Machine-learning estimates for real and hypothetical materials (not first-principles results)

Compound  Space group  System  Theory  Enthalpy of dissolution of the solute from its elemental form [eV]
bcc tantalum metal  -  Al as a dilute alloying solute  ML-r2SCAN  -0.41
manganese metal  I-43m, cubic  Y as a dilute alloying solute  ML-r2SCAN  0.54
fcc ruthenium metal  -  Ni as a dilute alloying solute  ML-r2SCAN  0.38
aluminum  -  As as a dilute alloying solute  ML-r2SCAN  0.78
indium  I4/mmm, tetragonal  Pt as a dilute alloying solute  ML-r2SCAN  -0.41
platinum  P63/mmc, hexagonal  Al as a dilute alloying solute  ML-r2SCAN  -2.92
Nb  P4132  dilute Rh solute  ML-r2SCAN  -1.45
osmium  Pm-3n, cubic  Y as a dilute alloying solute  ML-r2SCAN  2.21
zinc  P63/mmc, hexagonal  Au as a dilute alloying solute  ML-r2SCAN  -0.10
zirconium  Im-3m, cubic  Fe as a dilute alloying solute  ML-r2SCAN  0.77
hafnium  P6/mmm, hexagonal  Sn as a dilute alloying solute  ML-r2SCAN  -0.74
tungsten  -  V as a dilute alloying solute  ML-r2SCAN  -0.37
vanadium  Im-3m, cubic  W as a dilute alloying solute  ML-r2SCAN  -0.13
titanium  I41/amd, tetragonal  Fe as a dilute alloying solute  ML-r2SCAN  0.29
antimony  R-3m, rhombohedral  Si as a dilute alloying solute  ML-r²SCAN+rVV10  0.69
Ag  Fm-3m  dilute Cu solute  ML-r2SCAN  0.42
Cu  Fm-3m  dilute W solute  ML-r2SCAN  2.58
Ir  Fm-3m  dilute Se solute  ML-r2SCAN  2.83
Mo  Im-3m  dilute As solute  ML-r2SCAN  0.46
lanthanum  P63/mmc, hexagonal  Ca as a dilute alloying solute  ML-r2SCAN  0.17